Surrogate-model predictions

ML-HSE06 run on α-quartz SiO2, As on Si's site next to Cd on Si's site finished: Fermi-level-dependent binding energy at the conduction band's bottom = -1.27 eV
ML-estimated r2SCAN run on GaP in F-43m, Ru migration by the interstitial mechanism, zinc-blende, charge 0 finished: migration barrier = 0.94 eV
surrogate HSE06 run on MgO, interstitial Cl atoms in charge state +1, rock-salt finished: activation energy for migration = 2.11 eV
estimated r2SCAN run on fcc Pt, mobile interstitial H finished: migration barrier = 0.54 eV
estimated r2SCAN run on CdTe in F-43m, Cr migration by the interstitial mechanism, zinc-blende, charge +2 finished: migration barrier = 0.63 eV
estimated HSE06 run on zinc-blende InP, Ru on interstitial sites, q = 0 finished: migration enthalpy = 0.97 eV
ML-estimated r2SCAN run on WC-type TaN, substitutional Sb on the Ta sublattice diffusing with a Ta vacancy finished: migration energy = 3.51 eV
ML-predicted HSE06 run on zircon, ZrSiO4, iodine atom occupying an oxygen site paired with a potassium atom at an interstitial site (remark: shallow levels aren't counted) finished: (+4/+3) level measured from the valence band maximum = 0.04 eV
ML-estimated HSE06 run on bulk hexagonal BN, complex of a Hf atom occupying a B site and an extra, interstitial Co atom finished: binding energy (positive if they attract) (Hf_B(-1) + Co_i(-1) → Hf_B–Co_i(-2)) = 1.41 eV
ML-HSE06 run on 4H-SiC, single F atom replacing Si with F on the C sublattice as its nearest neighbour finished: binding energy when E_F lies at the conduction band's bottom = 4.69 eV
ML-estimated HSE06 run on rutile SnO2 in P42/mnm, In_Sn substitution paired with manganese in place of one tin atom finished: neutral complex dissociation energy = 1.15 eV
surrogate r2SCAN run on GaAs, substitutional Ni on the Ga sublattice diffusing with a Ga vacancy [-2], zinc-blende finished: kinetic barrier to long-range diffusion = 2.1 eV
estimated HSE06 run on zinc-blende AlAs in F-43m, nearest-neighbor pair of Cl replacing an As atom and substitutional Cl on the As sublattice (remark: shallow levels aren't counted) finished: transition level for +2/+1 relative to the VBM = 1.43 eV
ML-HSE06 run on Sc2O3 in Ia-3, Pd_i [+1], bixbyite finished: migration barrier = 1.29 eV
surrogate HSE06 run on wurtzite GaN in P63mc, Mn_Ga-Cu_i pair finished: binding energy associated with Mn_Ga(-1) + Cu_i(+1) → Mn_Ga–Cu_i(0) = 1.06 eV
estimated HSE06 run on bixbyite In2O3 in Ia-3, N_O-P_In pair (remark: shallow levels aren't counted) finished: +6/+5 level relative to the VBM = 0.19 eV